Estimates, from a fitted model

Columns: ML-estimated band gap [eV]; ML-estimated highest Γ-point phonon frequency [meV]; ML-estimated room-temperature thermal conductivity [W m⁻¹ K⁻¹]
La$_{3}$AlCdS$_{7}$ is 2.98 57 0.93
ScSnTe$_{3}$ is 0.52 30 1.10
Al$_{6}$AgSn$_{2}$Se$_{12}$ is 2.30 51 0.86
Zr$_{0.8}$Ru$_{0.2}$O$_{2}$ is 2.06 95 3.60
B$_{0.98}$C$_{0.02}$ is 1.77 160 59
Mg$_{2}$TeS is 3.62 42 4.59
SnSc$_{4}$O$_{8}$ is 5.08 90 5.4
SrZnS$_{4}$Sn is 2.86 48 1.19